Machine-learning estimates, not calculations

formula & theory & remark & result \\
\hline
orthorhombic BaH$_{2}$ (100) on top of tetragonal SnF$_{4}$ (001) & ML-estimated r2SCAN+rVV10 & - & ideal work of separation (W$_{sep}$) 1 J/m^2 \\
Fm-3m Al(110) on Pnma NdRhO3(001) & ML-estimated r2SCAN+rVV10 & this method failed a lab check: work of separation & ideal work of separation (W$_{sep}$) 3.42 J/m^2 \\
I4/mmm TiAl3(001) on Cmce CoGe2(201) & ML-estimated r2SCAN+rVV10 & - & ideal work of separation (W$_{sep}$) 3.29 J/m^2 \\
P21/c Co2Al9(001) on P63/mmc Zn(0001) & ML-estimated r2SCAN+rVV10 & - & ideal work of separation (W$_{sep}$) 1.97 J/m^2 \\
Ti-terminated Ti$_{2}$SnC (0001)/Ir (001) interface & ML-estimated r2SCAN+rVV10 & this method has passed no lab check, and failed one on pairs that react & separation work 6.81 J/m^2 \\
tetragonal ZrH$_{2}$ (101) on top of hexagonal Tm (0001) & ML-estimated r2SCAN+rVV10 & - & ideal work of separation (W$_{sep}$) 2.33 J/m^2 \\
α-W (110) on top of tetragonal Sn (101) & ML-estimated r2SCAN+rVV10 & - & ideal work of separation (W$_{sep}$) 2.97 J/m^2 \\
tetragonal V$_{3}$B$_{2}$ (110) on top of rhombohedral NiS (11$\bar{2}$0) & ML-estimated r2SCAN+rVV10 & - & ideal work of separation (W$_{sep}$) 4.79 J/m^2 \\
tetragonal Ti$_{5}$Se$_{4}$ (110) on top of cubic Rb$_{2}$SnCl$_{6}$ (100) & ML-estimated r2SCAN+rVV10 & this method failed a lab check: work of separation & ideal work of separation (W$_{sep}$) 0.37 J/m^2 \\
monoclinic NbSe$_{3}$ (001) on top of fcc Cu (110) & ML-estimated r2SCAN+rVV10 & - & ideal work of separation (W$_{sep}$) 1.66 J/m^2 \\
hexagonal Ta$_{2}$AlC (0001) on top of orthorhombic Pd$_{3}$Te$_{2}$ (010) & ML-estimated r2SCAN+rVV10 & - & ideal work of separation (W$_{sep}$) 3.58 J/m^2 \\
orthorhombic W$_{2}$C (101) on top of tetragonal LuVO$_{4}$ (100) & ML-estimated r2SCAN+rVV10 & this method failed a lab check: work of separation & ideal work of separation (W$_{sep}$) 1.82 J/m^2 \\
cubic YZn (100) on top of CsCl-type TmTl (111) & ML-estimated r2SCAN+rVV10 & - & ideal work of separation (W$_{sep}$) 2.29 J/m^2 \\
tetragonal TaAs (001) on top of rock-salt HgPo (110) & ML-estimated r2SCAN+rVV10 & - & ideal work of separation (W$_{sep}$) 2.36 J/m^2 \\
hexagonal LiPd (0001) on top of hexagonal Zn (0001) & ML-estimated r2SCAN+rVV10 & - & ideal work of separation (W$_{sep}$) 2.24 J/m^2 \\
Pnma PdGe(101) on C2/m TaAs2(20-1) & ML-estimated r2SCAN+rVV10 & - & ideal work of separation (W$_{sep}$) 1.95 J/m^2 \\